Estimates, from a fitted model

Columns: ML-estimated formation energy [eV/atom]; ML-estimated bulk modulus [GPa]; ML-estimated total thermal conductivity [W/(m K)]; ML-estimated melting point [kelvin]; ML-estimated Debye θ [kelvins]
Pb1.84Sn1.16O4 = -1.53, 79, 2.1, 1305, 280
Hg3IClO2 = -0.59, 43.5, 0.63, 772, 120
orthorhombic BiAg3S3 (#19) = -0.21, 31.9, 0.27, 846, 140
Yb2Sn2Se7 = -1.08, 46.1, 0.76, 1189, 190
Nd2O5Sr2 = -3.42, 106, 1.6, 2254, 380
As0.58P0.42 = -0.02, 30.0, 9, 864, 250
cubic Ga4W3 (#221) = -0.02, 180, 9, 1537, 320
RbSe = -1.09, 16.3, 0.8, 883, 150
cubic Li2GeBr6 (#225) = -1.17, 18.3, 0.74, 576, 170
YPtF7 = -2.77, 25.3, 1.8, 905, 240
Mn2Pr2O7 = -2.87, 177, 3.7, 1969, 510
TcH4 = 0.11, 70, 19, 586, 460
Hg2TeO4 = -0.81, 38.0, 1.1, 824, 150
Cs2Y2MgAl2O8 = -3.24, 91, 1.7, 1884, 410
Ni3BiO6 = -1.14, 167, 4.8, 1557, 410
Hf3Sr3AsN5 = -1.54, 124, 3.1, 2234, 390
PdAgGa2Cl9 = -1.09, 14.0, 0.8, 514, 150
Lu0.2Si0.8Ga3 = -0.15, 73, 16, 697, 290
Ti2HfN = -1.10, 160, 30, 2141, 400
TaCl2 = -1.27, 30.1, 4.7, 1060, 190
TlAg2Te2 = -0.16, 32.6, 4.9, 796, 110
CdAl2Ba2F12 = -3.74, 56, 1.3, 1127, 330
FeNaRb2Cl6 = -1.81, 22.5, 1.2, 780, 210
WSeO4 = -1.56, 46.7, 2.5, 959, 270